Machine-learning estimates for possibly hypothetical materials (not calculations).

1. F7 Ir1 La1 (space group P2₁/c, no. 14): ML-r²SCAN shear modulus 21.0 GPa
2. Ca2BeMg3P4 (space group P21/m), (001) surface: an ML model of the study of adsorption in HSE06+D4 (starting from r²SCAN's structures) E_ads of CO (HSE06+D4) -0.60 eV
3. (110)-oriented Bi9 Ir1 Rh3 Sn3 Zr1 surface (space group I4/mmm, no. 139): ML-r²SCAN+rVV10 surface energy 0.77 J/m2
4. I1 Lu1 O6 Sr1 (space group P3̄1c, no. 163): ML-r²SCAN m_h 7.4 m0
5. La1 O8 Sm1 Ta2 (space group C2, no. 5): ML-r²SCAN bulk modulus B 146 GPa
6. PtGe on GaAs(110): ML-r²SCAN interfacial energy 0.75 J/m2
7. TiN(001) on BaO-ended BaSnO3(001) (cubic perovskite structure): ML-r²SCAN+rVV10 with HSE06 band edges electron Schottky barrier -0.74 eV
8. Cd₃Pd gate on ZrO₂: ML-r²SCAN (remark: a learned potential made the glass; this method failed a lab check) effective workfunction Φ_eff 3.94 eV
9. amorphous GeAsTeSe (atomic ratio Ge:As:Te:Se = 28:7:18:47): ML-r²SCAN with HSE06's shift (remark: a learned potential made the glass; this method failed a lab check) predicted Tauc gap energy E_T 1.12 eV
10. (100)-oriented B6 Be1 O13 Pd3 surface (space group Pmn2₁, no. 31): ML-PBEsol surface energy 0.97 J/m2
11. Ni alloyed with As (T = 850 K): ML-r²SCAN ΔG_seg at grain boundaries -0.62 eV
12. Ta₀.₈Al₀.₂O₂.₃ in contact with Si: ML-r²SCAN with hybrid band edges (remark: a learned potential made the glass; this method failed a lab check) conduction-band offset (Ta₀.₈Al₀.₂O₂.₃ minus Si) 0.68 eV
13. a-SiO₂/a-HfO₂ interface with TmO_x interlayer (Tm dose 10.9×10¹⁴ cm⁻²): ML-r²SCAN (remark: a learned potential made the glass; this method failed a lab check; the HfO2 is largely crystalline) gate threshold voltage shift -0.244 V
14. Mg3ZnAg3BiF14 (space group Pm): ML-HSE06 predicted electronic band gap 4.62 eV
15. As2 Fr2 Ti1 (space group Ibam, no. 72): ML-r²SCAN+rVV10 electron effective mass 1.43 m0
16. Ce3 Co9 Cu3 Sb16 Sc9 (space group I4̄3d, no. 220): ML-r²SCAN predicted electronic band gap 0.00 eV